These calculated values have been blurred a little, so none is exact.

Going by approximate HSE06 with spin–orbit coupling, the barrier height for holes going from In0.1875Al0.625Ga0.1875As to Al0.625Ga0.375As for the interface of In0.1875Al0.625Ga0.1875As with Al0.625Ga0.375As, strained to GaAs (001) should be 0.11 eV.
The approximate dielectric-dependent hybrid with spin–orbit coupling prediction for the barrier height for holes going from β-Al0.5In0.25Ga1.25O3 to β-Al1.5In0.5O3 of the interface of β-Al0.5In0.25Ga1.25O3 with β-Al1.5In0.5O3, strained to β-Al0.5In0.25Ga1.25O3 (−201) (remark: this method failed a lab check: barrier for holes) is about 0.01 eV.
The approximate HSE06 with spin–orbit coupling result for the barrier height for holes going from Zn0.9375Cd0.0625S0.125Te0.875 to Cd0.3125Mg0.6875S of the interface of Zn0.9375Cd0.0625S0.125Te0.875 with Cd0.3125Mg0.6875S, strained to InP (110) is 2.0 eV.
What does approximate HSE06 with spin–orbit coupling give for the barrier height for holes going from In0.25Ga0.75As to GaAs of the interface of In0.25Ga0.75As with GaAs, strained to Al0.4375Ga0.5625As (001)? about 0.05 eV.
The table lists the approximate dielectric-dependent hybrid with spin–orbit coupling barrier height for holes going from KNbO3 to AgNbO3 for the interface of KNbO3 with AgNbO3, strained to GdScO3 (001) as -0.60 eV.
The approximate HSE06 with spin–orbit coupling data give the barrier height for holes going from Cd0.9375Mg0.0625Se to ZnTe for the interface of Cd0.9375Mg0.0625Se with ZnTe, strained to GaSb (001) as -0.70 eV.
The table lists the approximate dielectric-dependent hybrid with spin–orbit coupling barrier height for holes going from SrZr0.25Sn0.75O3 to Sr0.5Pb0.5Zr0.5Ti0.5O3 for the interface of SrZr0.25Sn0.75O3 with Sr0.5Pb0.5Zr0.5Ti0.5O3, strained to Sr0.5Pb0.5Zr0.5Ti0.5O3 (001) as -1.40 eV.
Property: barrier height for holes going from In0.5Al0.25Ga0.25As to InP; system: the interface of In0.5Al0.25Ga0.25As with InP, strained to InP (110); approximate HSE06 with spin–orbit coupling value: about 0.35 eV.
